Estimated by a model fitted to DFT

formula & method & remark & work of separation [J/m²] \\
\hline
Lu(10-10)/HfB2(0001) interface & ML-estimated r2SCAN+rVV10 & - & 5.55 \\
TiN(100)/TaN(11-20) (P-62m) interface & ML-estimated r2SCAN+rVV10 & - & 3.04 \\
P-3m1 Ti2O(0001) on F-43m GaAs(111)B & ML-estimated r2SCAN+rVV10 & this method failed a lab check: work of separation & 3.59 \\
ZrRh3(100)/Ti5Al2C3(0001) interface & ML-estimated r2SCAN+rVV10 & - & 5.76 \\
Pnma PtSi(101) on R-3m NaRhO2(0001) & ML-estimated r2SCAN+rVV10 & this method failed a lab check: work of separation & 1.04 \\
MgAu(111)/CuInS2(110) interface & ML-estimated r2SCAN+rVV10 & this method failed a lab check: work of separation & 1.31 \\
Fe3Al2Si4(001)/Tm(0001) interface & ML-estimated r2SCAN+rVV10 & - & 3.84 \\
I-42d CuGaS2(101) on I-42d CuAlSe2(110) & ML-estimated r2SCAN+rVV10 & - & 0.46 \\
Cu3Au(111)/PdSi(011) & ML-estimated r2SCAN+rVV10 & this method has passed no lab check, and failed one on pairs that react & 2.66 \\
LaZn(111)/MgBe2N2(0001) interface & ML-estimated r2SCAN+rVV10 & this method failed a lab check: work of separation & 0.89 \\
BiOCl(001)/SnSe(010) (Cmcm) interface & ML-estimated r2SCAN+rVV10 & - & 0.28 \\
ZrSi2(001)/In2S3(001) interface & ML-estimated r2SCAN+rVV10 & this method failed a lab check: work of separation & 0.91 \\
P-3m1 ZrSe2(0001) on C2/c GdNbO4(110) & ML-estimated r2SCAN+rVV10 & - & 0.42 \\
Ti3Se4(10-10)/TiS3(001) interface & ML-estimated r2SCAN+rVV10 & this method failed a lab check: work of separation & 1.66 \\
Ba3SnO(100)/HfH2(101) interface & ML-estimated r2SCAN+rVV10 & - & 1.2 \\
GdTaO4(001)/ZnGa2Te4(100) interface & ML-estimated r2SCAN+rVV10 & - & 0.29 \\